At the ML-RPBE level, the (100) surface plane of monoclinic Ga3TaN4 (space group C2/m, No. 12) shows a RPBE ΔE_ads(*N) of 1.4 eV. At the ML-RPBE level, the (01-11) surface plane of trigonal La2MgZn6 (space group P-3m1, No. 164) shows a RPBE ΔE_ads(*O) of -1.7 eV. At the ML-RPBE level, the (100) surface of GeIrO4 (space group P-421m) shows a RPBE ΔE_ads(*H) of -1.2 eV. At the ML-r2SCAN level, the (0001) surface plane of trigonal MnCu2Sn2 (space group P-3m1, No. 164) shows a r²SCAN adsorption energy of O of 0.8 eV. At the ML model of the study of adsorption in HSE06+D4 (starting from r2SCAN's structures) level, the (111) surface of NaLi2B3C3 (space group Pnma) shows a HSE06-D4 adsorption energy of CO of -1.6 eV. According to ML-RPBE, the (111) surface plane of triclinic InSn2Ge4Te8 (space group P-1, No. 2) has a RPBE ΔE_ads(*O) of 0.7 eV. At the ML model of the study of adsorption in HSE06+D4 (starting from r2SCAN's structures) level, the (100) surface of Mg6GeTe8 (space group Fm-3m) shows a HSE06-D4 adsorption energy of H2O of -0.8 eV. At the ML model of the study of adsorption in HSE06 (starting from r2SCAN's structures) level, the (010) surface plane of orthorhombic Zr3SiO (space group Cmcm, No. 63) shows an E_ads(H) from HSE06 of -1.1 eV. At the ML-RPBE level, the (0001) surface of BiIrTe (space group P3m1) shows an OH adsorption energy (RPBE) of 0.7 eV. At the ML-RPBE level, the (110) surface plane of cubic Ni2TiGa (space group Fm-3m, No. 225) shows an OH adsorption energy (RPBE) of -1.3 eV. According to an ML model of the study of adsorption in HSE06+D4 (starting from r2SCAN's structures), the (0001) surface plane of rhombohedral As4SeS2 (space group R-3m, No. 166) has an adsorption energy ΔE_F calculated with HSE06+D4 of 1.0 eV. At the ML-RPBE level, the (102) surface plane of tetragonal Cu3AsSe4 (space group I-42m, No. 121) shows a RPBE ΔE_ads(*F) of 0.5 eV. According to ML-RPBE, the (100) surface of Si4Ni2Sn3Mo10 (space group P42/mnm) has a RPBE ΔE_ads(*O) of -0.7 eV. At the ML model of the study of adsorption in HSE06 (starting from r2SCAN's structures) level, the (301) surface of CaCoGa3 (space group Pnma) shows a CO adsorption energy (HSE06) of -1.8 eV. At the ML-RPBE level, the (01-1) surface of Ni8GeSi7 (space group P-1) shows a RPBE ΔE_ads(*N) of 0.0 eV. According to ML-RPBE, the (100) surface plane of orthorhombic Nd2NF3 (space group Pbcn, No. 60) has a RPBE ΔE_ads(*S) of 0.1 eV.